* La2Ir3NiGe4 (P-4m2): ML-r2SCAN colour CIELAB (L*) 74
* BaZnSi2Al (No. 119): ML-r2SCAN hydrostatic bulk modulus 63 GPa